Approximate values: calculated results with some random noise added.

Result for the N–vacancy pair moving on the O sublattice in hexagonal La2O3 (1+ charge state), approximate DFT-r2SCAN level, highest saddle-point energy for solute jumps: about 0.6 eV.
Using approximate DFT-HSE06, we find that the highest saddle-point energy for solute jumps for the As–vacancy pair moving on the P sublattice in zinc-blende GaP (1+ charge state) is 2.15 eV.
With exchange and correlation described by approximate DFT-HSE06, the highest saddle-point energy for solute jumps for the Ti–vacancy pair moving on the Zn sublattice in zinc-blende ZnS (neutral charge state) is about 1.41 eV.
The table lists the approximate DFT-r2SCAN highest saddle-point energy for solute jumps for the P–vacancy pair moving on the N sublattice in rock-salt TiN as 3.59 eV.
The short answer is that the approximate DFT-HSE06 highest saddle-point energy for solute jumps for the N–vacancy pair moving on the C sublattice in 4H-SiC (1- charge state) is 3.14 eV.
